Machine-learning estimates, not calculations

- tetragonal ThCl4(001) covered by hexagonal Co(10-10): ML-estimated r2SCAN+rVV10 (remark: this method failed a lab check: work of separation) work of separation 0.85 J/m²
- cubic V(100) covered by cubic YAg(111): ML-estimated r2SCAN+rVV10 work of separation 2.76 J/m²
- tetragonal TaAs(103) covered by cubic CoAl(111): ML-estimated r2SCAN+rVV10 work of separation 3.46 J/m²
- cubic HfIr3(100) covered by cubic Mo(100): ML-estimated r2SCAN+rVV10 work of separation 5.84 J/m²
- orthorhombic BeO2H2(001) covered by hexagonal NbN(10-10): ML-estimated r2SCAN+rVV10 (remark: this method failed a lab check: work of separation) work of separation 0.56 J/m²
- cubic Cu(110) covered by tetragonal NbP(101): ML-estimated r2SCAN+rVV10 work of separation 3.13 J/m²
- I4/mmm Sr2TiO4(001) on P4/nmm WO3(001): ML-estimated r2SCAN+rVV10 work of separation 0.46 J/m²
- cubic ScAuSn(110) covered by cubic Cu(111): ML-estimated r2SCAN+rVV10 (remark: this method failed a lab check: work of separation) work of separation 2.71 J/m²
- cubic Ar(111) covered by cubic LaRh2(111): ML-estimated r2SCAN+rVV10 (remark: this method failed a lab check: work of separation) work of separation 0.12 J/m²
- Pm-3m NbIr3(111) on Fm-3m CaF2(110): ML-estimated r2SCAN+rVV10 (remark: this method failed a lab check: work of separation) work of separation 0.8 J/m²
- hexagonal Ti2InN(0001) covered by cubic SrTl(100): ML-estimated r2SCAN+rVV10 work of separation 2.72 J/m²
- orthorhombic Cu2HgSiSe4(010) covered by hexagonal Mg(0001): ML-estimated r2SCAN+rVV10 (remark: this method failed a lab check: work of separation) work of separation 0.64 J/m²
- rhombohedral NaYS2(10-14) covered by cubic TiW(100) [bcc (100)]: ML-estimated r2SCAN+rVV10 (remark: this method failed a lab check: work of separation) work of separation 1.17 J/m²
- Pnma Co2Si(001) on Pm-3m YMg(111): ML-estimated r2SCAN+rVV10 work of separation 2.97 J/m²
- Bi(0001) on TiO2(110) (rutile structure): ML-estimated r2SCAN+rVV10 (remark: this method failed a lab check: a work of adhesion's change between two substrates) work of separation 0.5 J/m²
- P63/mmc Ti(0001) on P63/mcm Y5Si3(10-10): ML-estimated r2SCAN+rVV10 work of separation 3.22 J/m²
- Pm-3m NdB6(111) on Pm-3m TbZn(111): ML-estimated r2SCAN+rVV10 work of separation 2.31 J/m²
- P42/n Nb3Si(110) on P42/mnm TaO2(100): ML-estimated r2SCAN+rVV10 work of separation 3.15 J/m²
- Pm-3m LaMg(110) on Fm-3m Na2O(111): ML-estimated r2SCAN+rVV10 (remark: this method failed a lab check: work of separation) work of separation 0.81 J/m²
- cubic Pt(100) covered by cubic Ni3Si(100): ML-estimated r2SCAN+rVV10 work of separation 4.91 J/m²
- rhombohedral KErTe2(10-14) covered by cubic BaF2(110): ML-estimated r2SCAN+rVV10 work of separation 0.62 J/m²
- cubic SrO(100) covered by cubic PtAl(100): ML-estimated r2SCAN+rVV10 (remark: this method failed a lab check: work of separation) work of separation 1.04 J/m²
- cubic TbMg(110) covered by tetragonal HfSiS(001): ML-estimated r2SCAN+rVV10 work of separation 1.46 J/m²
- R-3m PdCoO2(01-12) on Pm-3m LaCd(111): ML-estimated r2SCAN+rVV10 work of separation 2.84 J/m²